ML estimates for known or invented materials

[ML-HSE06] CaGeTe2 in P4/mmm: electronic permittivity = 19.6